amorphous Zr87Ca13 oxynitride with 50% N / ML-r²SCAN+rVV10 (remark: a learned potential made the glass) / density 5.22 g/cm³
a-Ta0.72B0.22C0.06 / ML-r2SCAN (remark: a learned potential made the glass) / density 14.86 g/cm³